# Surrogate-model predictions for possibly hypothetical materials (not calculations)

ML-r²SCAN+rVV10 run on amorphous Zn60B23Al14P3 oxide (remark: a learned potential made the glass) finished: gravimetric density = 4.28 g/cc
ML-r²SCAN+rVV10 run on Sc6GeTe3S2 (C2/m, No. 12) finished: shear modulus G = 51 GPa
ML-r²SCAN+rVV10 run on Au3Bi4 (R-3m, No. 166) finished: bulk modulus = 74 GPa
ML-r²SCAN run on In2BaGeSe6 (P3, No. 143) finished: ΔE_f = -0.95 eV/atom
ML-r²SCAN run on PuRb2F6 (Immm, No. 71) finished: effective mass of holes = 33 mₑ
ML-r²SCAN+rVV10 with HSE06 band edges run on tin (100)/sodium fluoride (001) (rock salt structure) finished: electron barrier height = 4.16 eV
ML-r²SCAN with HSE06's shift run on amorphous Ge12Y7S36Te45 (remark: a learned potential made the glass; this method failed a lab check) finished: estimated Tauc gap energy E_T = 0.89 eV
ML-r²SCAN+U run on MoTl2O6 (P-4m2, No. 115) finished: bulk modulus = 120 GPa